Rough figures, taken from calculations and perturbed at random.

According to approximate HSE, the Ec − ε(2-/0) for the Mg-Mg pair (Mg_Hf–Mg_Hf) in polar orthorhombic HfO2 (Pca21) (remark: the host may rearrange around Mg_Hf–Mg_Hf(0)) equals about 4.38 eV.
The approximate HSE value of the Ec − ε(-/+) for the Si-Cl pair (Si_Zr–Cl_O) in monoclinic ZrO2 is 0.69 eV.
With approximate HSE, the Ec − ε(2-/-) for In on Ga's site next to a vacancy of Ga in wurtzite GaN (P63mc) (remark: In_Ga–v_Ga can rearrange into a lower defect) is 1.81 eV.
With the approximate HSE functional, the Ec − ε(+/3+) for the N-Mg pair (N_O–Mg_Ga) in β-Ga2O3 (C2/m) (remark: Mg_Ga–N_O(+1) is lower with its parts further apart; Mg_Ga–N_O(+1) has rearranged away from the named sites; the host may rearrange around Mg_Ga–N_O(+1)) works out to about 2.8 eV.
Approximate HSE Ec − ε(-/0) for the H-vacancy pair (H_i–V_Ca) in α-CaF2: 7.84 eV.
Entry for the P-Ge pair (P_Si–Ge_Si) in beta-Si3N4 (P63/m) (remark: Ge_Si–P_Si(-3) has rearranged away from the named sites; some electrons of Ge_Si–P_Si(-3) may be the host's own; Ge_Si–P_Si(-5) has rearranged away from the named sites; some electrons of Ge_Si–P_Si(-5) may be the host's own; Ge_Si–P_Si(-5) may not be converged): approximate HSE Ec − ε(5-/3-) = about 0.2 eV.
Within approximate HSE, the Ec − ε(4-/3-) for the Ti-C pair (Ti_Si–C_Si) in beta-Si3N4 (P63/m) (remark: some electrons of C_Si–Ti_Si(-4) may be the host's own; C_Si–Ti_Si(-4) may not be converged) comes to 0.3 eV.
For reference, the approximate HSE Ec − ε(2-/0) for the H-vacancy pair (H_i–V_N) in beta-Si3N4 (remark: the host may rearrange around v_N–H_i(0)) is about 1.98 eV.
Next is a vacancy of Zn next to a vacancy of Zn in wurtzite ZnO (P63mc) (remark: the host may rearrange around v_Zn–v_Zn(-1)), where approximate HSE puts the Ec − ε(3-/-) at about 0.50 eV.
With the approximate HSE functional, the Ec − ε(-/0) for the O-Zn pair (O_i–Zn_Si) in Si works out to about 0.16 eV.
Density functional theory with approximate HSE puts the Ec − ε(0/+) for a vacancy of O next to a vacancy of O in HfO2 (Pca21) at about 2.2 eV.
